Machine-learning estimates for possibly hypothetical materials (not simulated directly).

Compound, Symmetry, System, Functional, Result
YbGa2Al2, "I4/mmm, No. 139", (114) facet, ML-r2SCAN, workfunction 4.0 eV
LaAs3S6, P21/m, "As and La on each other's sites, charge: 0", ML-r²SCAN+rVV10, antisite pair formation energy (nearby sites) 0.9 eV
HoNi2Ga4, "I4/mmm, No. 139", (103) facet, ML-r2SCAN, surface energy 1.4 J/m²
RuGa, "Pnma, No. 62", (001) facet, ML-r2SCAN, workfunction 4.4 eV